Estimates, from a fitted model

Columns: ML-estimated volume modulus [GPa]; ML-estimated tensile modulus [GPa]
Li8Pr6Zn3Ge2O20 113 147
Rb2PtAs (Cmcm, No. 63) 23.5 25.7
Mg2SiH2O5 70 110
MnGaRh (P-62m, No. 189) 135 156
Sr3Mn4O11 128 149
ErVS4 60 60
Sr3Ga2As4 (C2/c) 47.9 70
Hf2VAs4Cl3O15 37.0 66
NaSi2AsO6 51 85
Co3I2 32.3 41.9
Ir0.33Os0.67 383 603
CaCo2Ru4O11 208 191
La1.1O0.23Te1.77 58 69
OsNi2 278 349
CuH2S2 30.9 38.4
CaMgC2N4 77 67
Al9InGa4O21 201 277
NSi2 94 190
Cu8Sn (I4/mmm) 127 128
LaRu4Ge12 131 174
SbSmS3 50 60
Mg2CaCu2(BiO4)2 (I4/mmm) 72 115
ZrBe12 125 301
As2RhCa 90 103